Output of a DFT surrogate for known or invented materials (not first-principles results).

Calculations on La14Sc7Co3 (P21/m) with ML-r2SCAN yield a bulk resistivity at room temperature of 294 μΩ cm.

Calculations on orthorhombic cesium yttrium bismuth antimonide Cs3YBiSb (Pccm, #49) with ML-r2SCAN yield an estimated band gap Eg of 1.0 eV.